Output of a DFT surrogate for real and hypothetical materials (not first-principles results)

Within ML-DFT (r2SCAN), a-Cu–Ta (55 at.% Cu and 45 at.% Ta) (remark: a learned potential made the glass) is found to have a gravimetric density of 13.2 g/cm³. Within ML-DFT (r2SCAN), Mg3BeO4 (space group P4/mmm) is found to have an average linear thermal expansivity at T = 300 K of 11 ppm/°C.